As(0001) deposited on CaCrO4(101) by ML-r2SCAN+rVV10 (remark: this method failed a lab check) => separation work 0.31 J/m²
bcc W(100) deposited on Te2SO7(110) by ML-r2SCAN+rVV10 (remark: this method failed a lab check) => separation work 2.83 J/m²
hexagonal NbN(10-10) deposited on RbI(100) by ML-r2SCAN+rVV10 (remark: this method failed a lab check) => separation work 0.28 J/m²
Nd2O2S(01-11) deposited on AgAlO2(10-10) by ML-r2SCAN+rVV10 (remark: this method failed a lab check) => separation work 0.78 J/m²
Cu2O(111) deposited on NaScO2(10-14) by ML-r2SCAN+rVV10 (remark: this method failed a lab check) => separation work 1.18 J/m²
Sr2ZnN2(001) deposited on SrO(100) by ML-r2SCAN+rVV10 (remark: this method failed a lab check) => separation work 0.74 J/m²
YGa2(10-11) deposited on BaSnO3(100) by ML-r2SCAN+rVV10 (remark: this method failed a lab check) => separation work 2.21 J/m²
Si2N2O(110) deposited on AgAlSe2(110), coincidence cell 2 by ML-r2SCAN+rVV10 (remark: this method failed a lab check) => separation work 1.26 J/m²